Estimated by a model fitted to DFT

At the ML-HSE06 level, the Cd vacancy with Sb occupying one Cd site as its nearest neighbour in zinc-blende CdTe (F-43m) (remark: shallow levels aren't counted) shows an energy of the +1/-1 transition below the conduction band bottom of 1.16 eV.
At the ML-predicted HSE06 level, the Li_Ga substitutional defect next to the Te_N substitutional defect in wurtzite GaN (P63mc) (remark: shallow levels aren't counted) shows a transition level below conduction band (+3/+2) of 2.67 eV.
At the estimated HSE06 level, the Ca_Sr-W_Sr pair in tetragonal SrTiO3 (I4/mcm) (remark: shallow levels aren't counted) shows an energy of the +4/+3 transition below the conduction band bottom of 1.54 eV.
At the ML-predicted HSE06 level, a single Be atom replacing Hf immediately neighbouring Be at a site normally held by Hf in monoclinic HfO2 (remark: shallow levels aren't counted) shows a CBM-referenced depth of ε(-1/-2) of 3.95 eV.
At the estimated HSE06 level, interstitial Cu next to interstitial K in zinc-blende ZnS (F-43m) (remark: shallow levels aren't counted) shows a transition level below conduction band (+2/0) of 1 eV.
At the ML-predicted HSE06 level, one Mo atom in place of a host Zr atom immediately neighbouring an interstitial N atom in monoclinic ZrO2 (remark: shallow levels aren't counted) shows a E_C − ε(-2/-3) of 0.42 eV.
According to estimated HSE06, the F_N-K_i complex in cubic BN (remark: shallow levels aren't counted) has a +1/0 thermodynamic level below the CBM of 1.4 eV.
According to estimated HSE06, the Nb_Al-Si_O pair in alpha-Al2O3 (R-3c) (remark: shallow levels aren't counted) has an energy of the +2/+1 transition below the conduction band bottom of 5.12 eV.
At the estimated HSE06 level, the Ga_Sc-In_Sc pair in bixbyite Sc2O3 (remark: shallow levels aren't counted) shows a 0/-2 thermodynamic level below the CBM of 0.44 eV.
At the ML-predicted HSE06 level, a nearest-neighbor pair of a Li interstitial and a N_C substitution in 4H-SiC (P63mc) (remark: shallow levels aren't counted) shows a E_C − ε(+2/0) of 0.86 eV.
According to surrogate HSE06, B on Al's site next to Mo on Al's site in wurtzite AlN (P63mc) (remark: shallow levels aren't counted) has a E_C − ε(+3/+2) of 4.56 eV.
At the ML-predicted HSE06 level, one Mg atom in place of a host Ga atom and I at a site normally held by O side by side in beta-Ga2O3 (C2/m) (remark: shallow levels aren't counted) shows a transition level below conduction band (+2/+1) of 3.19 eV.